Approximate values from a learned model for known or invented materials

Within ML-r2SCAN+rVV10 shifted to the HSE06 gap, CrSiSe3 [R-3] is found to have a refractive index at 589 nm of 3.39. Within ML-r2SCAN shifted to the HSE06 gap, Ga3AlN4 [Cm] is found to have a refractive index at 589 nm of 2.21. Ga2VI8 [C2/m, #12] was studied in ML-r2SCAN+U+rVV10 shifted to the HSE06 gap, where its refractive index at 589 nm equals 2.22. Within ML-r2SCAN+rVV10 shifted to the HSE06 gap, Na2HfGeO5 [Cmc21] is found to have a refractive index at 589 nm of 1.80. Within ML-r2SCAN+rVV10 shifted to the HSE06 gap, C8H9BF5PTe [P-1, #2] is found to have a refractive index at 589 nm of 1.90. SrLaTiO4 [Aem2, #39] was studied in ML-r2SCAN+U shifted to the HSE06 gap, where its refractive index at 589 nm equals 2.17. Within ML-r2SCAN+rVV10 shifted to the HSE06 gap, Ba5Li4Zn2Bi4N2 [R-3] is found to have a refractive index at 589 nm of 4.06. Within ML-r2SCAN shifted to the HSE06 gap, VP2H3O6 [P212121, #19] is found to have a refractive index at 589 nm of 1.69. Within ML-r2SCAN+rVV10 shifted to the HSE06 gap, Al2Te3 [Cm, #8] is found to have a refractive index at 589 nm of 2.97. CdAl4Sb4Se [R3m] was studied in an ML model of an independent-particle absorption spectrum (r2SCAN, shifted to HSE06's gap), where its refractive index at 589 nm equals 3.47. Within ML-r2SCAN shifted to the HSE06 gap, KLiZnH4 [P21/m, #11] is found to have a refractive index at 589 nm of 1.76. K2RbIrF6 [Fm-3m] was studied in ML-r2SCAN shifted to the HSE06 gap, where its refractive index at 589 nm equals 1.50.